# Machine-learning estimates for known or invented materials (not first-principles results)

When Ta3Nb on amorphous SiO2 is calculated with ML-DFT-r2SCAN (remark: a learned potential made the glass), the work of adhesion Wad for rigid separation is 2.57 J/m². When crystalline W3HfC4/a-ZrO2, with 7 O/nm² at the interface is calculated with ML-DFT-r2SCAN (remark: a learned potential made the glass), the work of adhesion Wad for rigid separation is 2.92 J/m². We ran ML-DFT-r2SCAN on Mg3Os/a-Al2O3 (remark: a learned potential made the glass) and found that its work of adhesion Wad for rigid separation is 1.66 J/m². When crystalline Ta3NbN4/a-Al2O3 is calculated with ML-DFT-r2SCAN (remark: a learned potential made the glass), the work of adhesion Wad for rigid separation is 1.03 J/m².